# ML estimates for materials that may not exist (not calculations)

Pd5Pt4Zn [Pmmm] by ML-DFT-HSE06 → energy of formation -0.17 eV/atom